amorphous As40Ga9Ge13S38 was studied in ML-r2SCAN+D3 (remark: a learned potential made the glass), where its estimated band gap excluding tail states equals 1.61 eV.
Within ML-r2SCAN+rVV10 with HSE06 band edges, a Lu₂Si₂O₇(110)/SnWO₄(010) heterostructure is found to have a valence band discontinuity ΔEv (positive if higher in Lu₂Si₂O₇) of -2.50 eV.
MoZr(PO4)2 (space group P3m1) was studied in ML-r2SCAN+U, where its conduction-band effective mass equals 2.9 m_e.
Si(111) grown on AlGaN₂(100) [wurtzite (11-20)] was studied in ML-r2SCAN+rVV10 (remark: this method failed a lab check), where its work of separation per unit area equals 2.61 J/m^2.